According to ML-r²SCAN, MgCd7S8 [P31m] has a predicted band gap of 1.9 eV.
At the ML-r2SCAN+U level, CeVO4Cl [C2/m] shows a predicted band gap of 1.4 eV.